formula, space group, case, theory, remark, result
LaAl0.75Sc0.25O3/Ba0.5Sr0.5TiO3 on a (001) LaAlO3 substrate, -, -, an ML model of a dielectric-dependent hybrid with spin–orbit coupling, this method failed a lab check, VBM of the first layer relative to the second layer -0.27 eV
ErBiPo3, R3m, -, ML-HSE06, 4f levels left out, predicted band gap Eg 0.76 eV
amorphous Ta₀.₈₂Y₀.₁₈OxNy (N/(N+O) = 0.18), -, -, ML-r2SCAN, a learned potential made the glass, formation energy E_f -2.60 eV/atom
Na4Pu3Ti3Cl16, C2/m, -, ML-r2SCAN+U+rVV10, -, electron effective mass 23.8 m0
Na2UO2S2, C2/m, -, ML-HSE06, -, predicted band gap Eg 2.52 eV
MnInCu7Ni7, P-6m2, -, ML-HSE06, -, predicted band gap Eg 0.00 eV
amorphous SiO2/HfO2 interface modified by an oxide layer of 75 at.% Rb and 25 at.% Ta on a cation basis, -, -, ML-r2SCAN, a learned potential made the glass; this method failed a lab check; the HfO2 is largely crystalline, change in threshold voltage -1.589 V
CuMgP2O7, P21/c, "neutral O monovacancy (VO), oxygen chemical potential at its upper limit", ML-r2SCAN, -, formation enthalpy 4.16 eV
TaB3, R-3m, (21-31) surface, ML-RPBE, -, Ead of H using RPBE -0.73 eV
Ca2Bi2O2Se3, C2/m, "interchange of one Bi atom and one Ca atom, charge: 0", ML-r2SCAN, -, antisite pair formation energy (nearby sites) 0.47 eV
AgHI2, P4/mbm, (301) surface plane, ML-r2SCAN, -, ionization potential (IP) 5.87 eV
Ni4RhCu, Pmm2, -, ML-r2SCAN, -, E_f 0.05 eV/atom